# Surrogate-model predictions

Q: What does ML-r2SCAN+rVV10 with HSE06 band edges give for R-3 MgTiO3(10-14) on P4/nmm LaSF(001)?
A: The valence offset (film less substrate) is -1.82 eV.

Task: estimate the ML-r2SCAN+rVV10 with HSE06 band edges result for the Al2O3(0001) (R-3c)/Nd2O3(0001) (P-3m1) interface (remark: 4f levels left out).
Answer: valence offset (film less substrate) -0.86 eV

Task: estimate the ML-r2SCAN+rVV10 with HSE06 band edges result for F-43m CuCl(100) on Pna21 CdP2(110), fit 3.
Answer: valence offset (film less substrate) -0.10 eV

Q: What does ML-r2SCAN+rVV10 with HSE06 band edges give for the CsCuO(100) (Cmcm)/RuAs2(010) (Pnnm) interface?
A: The valence offset (film less substrate) is 0.26 eV.

Q: What does ML-r2SCAN+rVV10 with HSE06 band edges give for the YPtSb(110) (F-43m)/MgHgSe2(100) (P-4m2) [zincblende (110)] interface?
A: The valence offset (film less substrate) is 1.70 eV.

Q: What does ML-r2SCAN+rVV10 with HSE06 band edges give for the BaZrO3(100) (Pm-3m)/ZnO(11-20) (P6_3mc) interface, lattice match 2?
A: The valence offset (film less substrate) is -0.36 eV.

Task: estimate the ML-r2SCAN+rVV10 with HSE06 band edges result for the GdScO3(110) (Pnma)/CuInS2(101) (I-42d) interface (remark: 4f levels left out).
Answer: valence offset (film less substrate) -2.16 eV

Task: estimate the ML-r2SCAN+rVV10 with HSE06 band edges result for the AgAlTe2(101) (I-42d)/BaO2(001) (I4/mmm) interface.
Answer: valence offset (film less substrate) 1.09 eV

Task: estimate the ML-r2SCAN+rVV10 with HSE06 band edges result for the BN(100) (F-43m)/Ba3Nb2O8(01-12) (R-3m) interface.
Answer: valence offset (film less substrate) 2.02 eV

Q: What does ML-r2SCAN+rVV10 with HSE06 band edges give for the Bi2O2S(021) (Pnnm)/Cu2WS4(001) (I-42m) interface?
A: The valence offset (film less substrate) is 1.08 eV.

Task: estimate the ML-r2SCAN+rVV10 with HSE06 band edges result for the La2GeI2(0001) (R-3m)/InP(110) (F-43m) interface.
Answer: valence offset (film less substrate) 0.21 eV

Q: What does ML-r2SCAN+rVV10 with HSE06 band edges give for P42/mnm ZnF2(110) on Pnma CaTiO3(010)?
A: The valence offset (film less substrate) is -1.46 eV.

Task: estimate the ML-r2SCAN+rVV10 with HSE06 band edges result for the KF(100) (Fm-3m)/Si(110) (Fd-3m) interface.
Answer: valence offset (film less substrate) -4.74 eV

Task: estimate the ML-r2SCAN+rVV10 with HSE06 band edges result for P63/mmc InSe(0001) on P4/nmm NdOBr(001) (remark: 4f levels left out).
Answer: valence offset (film less substrate) 2.07 eV

Q: What does ML-r2SCAN+rVV10 with HSE06 band edges give for the CuPN2(110) (I-42d)/SrS2(100) (I4/mcm) interface?
A: The valence offset (film less substrate) is -0.79 eV.

Q: What does ML-r2SCAN+rVV10 with HSE06 band edges give for the AgBr(100) (Fm-3m)/TiO2(110) (P4_2/mnm) interface?
A: The valence offset (film less substrate) is 2.10 eV.

Q: What does ML-r2SCAN+rVV10 with HSE06 band edges give for the SrS(100) (Fm-3m)/Y2Ti2O7(100) (Fd-3m) interface?
A: The valence offset (film less substrate) is 1.54 eV.

Task: estimate the ML-r2SCAN+rVV10 with HSE06 band edges result for the ZnP2(001) (P4_32_12)/Al2O3(100) (C2/m) interface.
Answer: valence offset (film less substrate) 2.91 eV

Q: What does ML-r2SCAN+rVV10 with HSE06 band edges give for the MgF2(101) (P4_2/mnm)/Li2S(110) (Fm-3m) interface, lattice match 2?
A: The valence offset (film less substrate) is -4.50 eV.

Q: What does ML-r2SCAN+rVV10 with HSE06 band edges give for the SrF2(110) (Fm-3m)/Sr3Ti2O7(001) (I4/mmm) interface?
A: The valence offset (film less substrate) is -3.80 eV.

Task: estimate the ML-r2SCAN+rVV10 with HSE06 band edges result for the CsAu(110) (Pm-3m)/CuInSe2(101) (I-42d) interface.
Answer: valence offset (film less substrate) 0.07 eV

Q: What does ML-r2SCAN+rVV10 with HSE06 band edges give for Pm-3m CsCl(110) on R-3m B(01-12)?
A: The valence offset (film less substrate) is -3.72 eV.

Task: estimate the ML-r2SCAN+rVV10 with HSE06 band edges result for the PbZrO3(001) (Pbam)/LaCuOSe(102) (P4/nmm) interface.
Answer: valence offset (film less substrate) -1.88 eV

Q: What does ML-r2SCAN+rVV10 with HSE06 band edges give for F-43m GaSb(110) on P63/mmc GaS(0001)?
A: The valence offset (film less substrate) is 1.47 eV.